Surrogate-model predictions

estimated r2SCAN+rVV10 gives Fm-3m HoS(100) on Pnnm CrB4(100) a work of separation (WoS) of 3 J/m^2. estimated r2SCAN+rVV10 predicts that a Ta₂B (211) (I4/mcm)/Cu (100) (Fm-3m) stack has a work of separation (WoS) of 3.8 J/m^2. estimated r2SCAN+rVV10 gives an Ir₃Ge₇ (110) (Im-3m)/ScPtSb (110) (F-43m) stack (remark: this method failed a lab check: work of separation) a work of separation (WoS) of 2.1 J/m^2. estimated r2SCAN+rVV10 predicts that a V₅Si₃ (110) (I4/mcm)/Ta₄N₅ (001) (I4/m) stack has a work of separation (WoS) of 3.3 J/m^2. estimated r2SCAN+rVV10 gives Tl (0001) on top of PtSi (210) (remark: this method has passed no lab check, and failed one on pairs that react) an interfacial cleavage energy of 1.3 J/m^2. estimated r2SCAN+rVV10 gives a MnO₂ (110) (P4₂/mnm)/LiZnP (110) (F-43m) stack a work of separation (WoS) of 1.4 J/m^2. estimated r2SCAN+rVV10 gives R-3m LaCuO2(01-12) on P42/mnm ZnF2(110) a work of separation (WoS) of 0.9 J/m^2. estimated r2SCAN+rVV10 predicts that a MoO₂ (001) (P4₂/mnm)/Ta₂Se (001) (P4/nmm) stack has a work of separation (WoS) of 1.1 J/m^2. estimated r2SCAN+rVV10 gives P4/mmm FeNi(001) on P4/mbm YB4(001) a work of separation (WoS) of 4.5 J/m^2. estimated r2SCAN+rVV10 predicts that a LuRh₂ (100) (Fd-3m)/NbN (10-10) (P-6m2) stack has a work of separation (WoS) of 2.8 J/m^2. estimated r2SCAN+rVV10 predicts that a KBr (100) (Fm-3m)/CrN (100) (Fm-3m) stack has a work of separation (WoS) of 0.4 J/m^2. estimated r2SCAN+rVV10 gives a NaF (100) (Fm-3m)/DyNiSb (100) (F-43m) stack a work of separation (WoS) of 0.6 J/m^2. estimated r2SCAN+rVV10 gives a Cr (110) (Im-3m)/Cr₂AlC (10-10) (P6₃/mmc) stack a work of separation (WoS) of 4 J/m^2. estimated r2SCAN+rVV10 gives a BaMoO₃ (111) (Pm-3m)/LiGa (111) (Fd-3m) stack a work of separation (WoS) of 1.8 J/m^2. estimated r2SCAN+rVV10 predicts that a NbAu₂ (11-20) (P6/mmm)/CaP (10-10) (P-62m) stack (remark: this method failed a lab check: work of separation) has a work of separation (WoS) of 2.3 J/m^2. estimated r2SCAN+rVV10 gives an InF₃ (01-12) (R-3c)/KMgH₃ (110) (Pm-3m) stack a work of separation (WoS) of 1.8 J/m^2. estimated r2SCAN+rVV10 predicts that C2/m CuAl(11-2) on Pm-3m Na3OCl(110) (remark: this method failed a lab check: work of separation) has a work of separation (WoS) of 1.1 J/m^2. estimated r2SCAN+rVV10 gives a MgCu₂ (100) (Fd-3m)/Ag (111) (Fm-3m) stack a work of separation (WoS) of 2.3 J/m^2. estimated r2SCAN+rVV10 gives TiN(001) on B-ended MgB2(10−14) (aluminium diboride structure) (remark: this method has passed no lab check, and failed one on pairs that react) an interfacial cleavage energy of 1.1 J/m^2. estimated r2SCAN+rVV10 predicts that a Co₂FeGa (100) (Fm-3m)/Si (110) (Fd-3m) stack (remark: this method failed a lab check: work of separation) has a work of separation (WoS) of 3.9 J/m^2. estimated r2SCAN+rVV10 gives a ZnSnP₂ (101) (I-42d)/AgInS₂ (101) (I-42d) stack a work of separation (WoS) of 1 J/m^2. estimated r2SCAN+rVV10 predicts that a Ti (0001) (P6₃/mmc)/Sr₂Ru₃O₁₀ (100) (C2/m) stack has a work of separation (WoS) of 5.5 J/m^2. estimated r2SCAN+rVV10 gives P-3m1 SiTe2(0001) on P-6m2 ZrTe(11-20) a work of separation (WoS) of 1.8 J/m^2. estimated r2SCAN+rVV10 gives a CoSn₂ (110) (I4/mcm)/NaI (100) (Fm-3m) stack (remark: this method failed a lab check: work of separation) a work of separation (WoS) of 0.3 J/m^2. estimated r2SCAN+rVV10 gives Pm-3m RbGeI3(100) on I4/mmm CaO2(001) a work of separation (WoS) of 0.2 J/m^2. estimated r2SCAN+rVV10 predicts that a BaMg₂Sb₂ (0001) (P-3m1)/BeO (0001)B (P6₃mc) stack has a work of separation (WoS) of 1.1 J/m^2. estimated r2SCAN+rVV10 predicts that a Ni₃Sn₄ (001) (C2/m)/Ti (10-10) (P6₃/mmc) stack has a work of separation (WoS) of 3.6 J/m^2. estimated r2SCAN+rVV10 predicts that a Ni₃Sn₄ (100) (C2/m)/Er₂O₂Se (0001) (P-3m1) stack (remark: this method failed a lab check: work of separation) has a work of separation (WoS) of 1.2 J/m^2. estimated r2SCAN+rVV10 predicts that a CdBr₂ (0001) (P6₃mc)/InGaO₃ (10-10) (P6₃/mmc) stack has a work of separation (WoS) of 0.3 J/m^2. estimated r2SCAN+rVV10 gives Fdd2 Y3Ge5(001) on Fm-3m Co2FeAl(100) a work of separation (WoS) of 4.6 J/m^2. estimated r2SCAN+rVV10 predicts that a CoS₂ (100) (Pa-3)/HoTl (100) (Pm-3m) stack has a work of separation (WoS) of 4 J/m^2. estimated r2SCAN+rVV10 predicts that a TiAl₃ (112) (I4/mmm)/ZrSi₂ (010) (Cmcm) stack has a work of separation (WoS) of 3.6 J/m^2.